These notes report only estimates from a machine-learned model of what the named methods would give, not calculations or measurements. Some random noise has been added.

Based on estimated r2SCAN meta-GGA, the interface segregation energy (lowest-energy interface site minus semiconductor bulk site) for the Sr/Si(111) heterointerface hosting the N interstitial (remark: an idealized interface) is estimated at -1.9 eV.
Estimated r2SCAN meta-GGA | a single Al interstitial at an interface site in the Au (fcc)/Si(001) stack (remark: an idealized interface) | solute segregation energy (energy with the dopant at its preferred interface site less that with it in the semiconductor) | -3.2 eV
Going by estimated r2SCAN meta-GGA, the bulk-to-interface segregation energy for Hf at an interstitial site where a-SiO$_{1.22}$N$_{0.52}$ meets Si(001) (remark: an idealized interface; a learned potential made the glass) should be about -1.3 eV.
The bulk-to-interface transfer energy (dopant energy at the best interface site minus that in the semiconductor) obtained with estimated r2SCAN meta-GGA for Al on the Si sublattice at the YGa$_{2}$ (relaxed from COD 1523117)/Si(111) interface (remark: an idealized interface) is about -1.2 eV.
Method: estimated r2SCAN meta-GGA; property: interface segregation energy (referenced to the dopant inside the semiconductor, negative if the best interface site attracts it); structure: an extra N atom between lattice sites at the interface between RhSn$_{2}$ and Si(111) (remark: an idealized interface); value: -1.8 eV.
